Surrogate-model predictions

When the Cl_C–V_C complex [+3] in 3C-SiC is calculated with estimated r2SCAN, the migration barrier is 5.06 eV.